| crystal | symmetry | system | functional | remark | result |
|---|---|---|---|---|---|
| K2PtS15 | Cc, monoclinic | Sm substitutional on K | ML-HSE | further charges may be stable; 4f levels left out | E(1+/0) - E_VBM 1.4 eV |
| Re(0001) on YOF(0001) (rhombohedral oxyfluoride structure) | - | - | ML-r²SCAN+rVV10 with HSE06 band edges | - | Schottky barrier height for electrons 3.0 eV |
| PO2 | Pc, monoclinic | - | ML-r²SCAN+rVV10 | - | ΔEf -2.0 eV atom⁻¹ |
| Ta2GaC | P63/mmc | - | ML-r²SCAN | - | bulk resistivity at room temperature 19 μΩ·cm |
| Au4Ti | R-3m, rhombohedral | - | ML-r²SCAN | - | bulk modulus B 150 GPa |
| amorphous SiO2/HfO2 with an oxide layer of 75% Mo and 25% Ta | - | - | ML-r²SCAN | a learned potential made the glass; this method failed a lab check; the HfO2 is largely crystalline | threshold voltage shift -0.27 V |
| Ga0.75Al0.25As/AlP0.375As0.625, pseudomorphic on GaAs(001) | - | - | ML-HSE06+SOC | this method failed a lab check | valence-band offset (Al0.25Ga0.75As minus AlAs0.625P0.375) 0.6 eV |
| melt-quenched amorphous Si26.5Y8Sr5.6O38.3N21.6 | - | - | ML-r²SCAN | a learned potential made the glass | estimated Eg including tail states 3.5 eV |